The following values are all machine-learning estimates of the named functional's results, rather than calculations or measurements. Some random noise has been added.

System: the nearest-neighbour configuration of the Al_Ge substitutional defect and an interstitial Mo atom in rutile GeO2 (remark: all defects neutral); functional: ML-HSE06; pair binding energy: about 4.26 eV.
In ML-HSE06, the neutral-pair binding energy (positive when the pair is more stable than its separate neutral parts) associated with a single Sb atom replacing O as a nearest neighbour of an interstitial Mn atom in bixbyite Sc2O3 is 2.63 eV.
Our ML-r2SCAN estimate of the best-site segregation energy for a single Sn atom replacing Si at the junction of Ni3Ge and Si(111) (remark: an idealized interface) is about -0.1 eV.
The ML-r2SCAN number for the dopant segregation energy of Sn occupying one Si site located at the Si(110)/MoN (rock salt) boundary (remark: an idealized interface) is -0.6 eV.
The relaxed work of separation (impurity left on the energetically preferred surface) for the In(101)/C-ended W2C(110) (ζ-Fe2N structure) boundary decorated with F at 8.8 atoms per nm² (remark: this method has passed no lab check, and failed one on pairs that react), according to ML-r2SCAN+rVV10, is about 1.3 J/m².
ML-r2SCAN | the Cu interstitial at the buried interface of Y-covered Ge(111) (remark: an idealized interface) | solute segregation energy (energy with the dopant at its preferred interface site less that with it in the semiconductor) | -2.4 eV
Turning to a pair of adjacent defects in litharge-type SnO comprising a single Mo interstitial and the Te_O substitutional defect, the ML-HSE06 neutral binding energy (referenced to the two isolated neutral defects, positive if pairing is favoured) amounts to about 0.4 eV.
Method: ML-HSE06; property: defect-defect binding energy; structure: SiGe with substitutional C on the Si site sitting right next to the S_i defect (remark: all defects neutral); value: 1.0 eV.
At the ML-HSE06 level, the pairing energy (isolated neutral defects minus neutral pair, positive if bound) for a defect pair in germanium with the Cr_i defect next to the C interstitial is about 2.4 eV.
The ML-HSE06 neutral binding energy (referenced to the two isolated neutral defects, positive if pairing is favoured) for the nearest-neighbour pair of an extra Hf atom between lattice sites and the P-on-N substitution in bulk hexagonal BN is 1.6 eV.
The ML-HSE06 functional places the association energy (energy released on pairing, with all species neutral) for the Sb-on-O substitution immediately neighbouring the Sb_O substitutional defect in rhombohedral LaAlO3 at 2.38 eV.
